Surrogate-model predictions

surrogate HSE06 predicts that a complex of antimony substituting for aluminum and a cobalt atom at an interstitial site in alpha-Al2O3 in R-3c (remark: shallow levels aren't counted) has a +5/+4 thermodynamic level (from VBM) of 0.19 eV.
surrogate HSE06 predicts that Ba on C's site next to Ga on Si's site in 4H-SiC has a neutral binding energy of 2.15 eV.
ML-predicted HSE06 predicts that the Fe_i defect and the C_i defect on neighbouring sites in zinc-blende BAs has a complex binding energy, C_i(0) + Fe_i(+1) → C_i–Fe_i(+1) of 0.97 eV.
estimated HSE06 gives the C_Zr-Si_Zr pair in monoclinic ZrO2 in P21/c a reaction energy gain for C_Zr(-2) + Si_Zr(0) → C_Zr–Si_Zr(-2) of 1 eV.
estimated HSE06 gives Ba occupying one Si site as a nearest neighbour of Mn at a site normally held by Zr in zircon, ZrSiO4 a Fermi-level-dependent binding energy at the valence band's top of -0.17 eV.
ML-estimated HSE06 gives the O-on-P substitution with Ti at a site normally held by In as its nearest neighbour in cubic InP in F-43m a binding energy (positive if they attract) (Fermi level at mid-gap) of 0.07 eV.
surrogate HSE06 gives W on Ga's site next to W on Ga's site in β-Ga2O3 a binding energy (positive if they attract) (W_Ga(+2) + W_Ga(+2) → W_Ga–W_Ga(+4)) of -1.17 eV.
ML-predicted r2SCAN gives S_N–V_N pair in charge state +4 in AlN in P63mc (wurtzite) a migration energy of 2.8 eV.
ML-predicted HSE06 gives a single Se atom replacing O immediately neighbouring an extra F atom between lattice sites in HfO2 in Pca21 (remark: shallow levels aren't counted) a +5/+3 thermodynamic level below the CBM of 5.1 eV.
surrogate HSE06 predicts that Ge on Si's site next to Sb on Si's site in Si2N2O in Cmc21 has a neutral-state association energy of 0.12 eV.
ML-estimated HSE06 gives the C_Hf-Y_Hf complex in hafnon (HfSiO4) a binding energy of the neutral pair of 1.17 eV.
ML-r2SCAN predicts that P migration by the vacancy mechanism in MgO in Fm-3m (rock-salt, on O's site, paired with a vacancy of O, charge -1) has an activation energy for migration of 5.03 eV.
estimated HSE predicts that a defect pair of substitutional iron on the zinc site and interstitial vanadium in wurtzite zinc monoxide in P6$_3$mc (remark: shallow levels aren't counted) has a (3+/4+) CTL above the VBM of 0.18 eV.
ML-HSE06 gives a complex of Al in place of one In atom and Cu on the In site in CuAu-I ordered InGaAs2 in P-4m2 (an ordered alloy) a binding energy evaluated at the valence band's top of -0.02 eV.
surrogate HSE06 gives S substituting for O with a single F atom replacing O as its nearest neighbour in wurtzite BeO in P63mc a binding energy with the Fermi level at the valence band's top of -0.96 eV.
surrogate r2SCAN gives the +1 state of S atom at an interstitial site in ZnTe (zinc-blende) an activation energy for migration of 0.58 eV.